Estimates from a network trained on simulations for materials that may not exist (not calculations).

[ML-HSE06] HfMo2O6 (space group P42/mnm): energy of the lowest non-ferromagnetic order relative to the ferromagnetic state = 0 meV per magnetic atom
[ML-r2SCAN] U2Co7O3 (space group Pmmm): energy of the lowest non-ferromagnetic order relative to the ferromagnetic state = -11 meV per magnetic atom
[ML-r2SCAN] Co3Cu2Ge2ScSi (space group I4/mmm): energy of the lowest non-ferromagnetic order relative to the ferromagnetic state = -5 meV per magnetic atom
[ML-r2SCAN] MnZr4N5 (space group I4/m): energy of the lowest non-ferromagnetic order relative to the ferromagnetic state = -22 meV per magnetic atom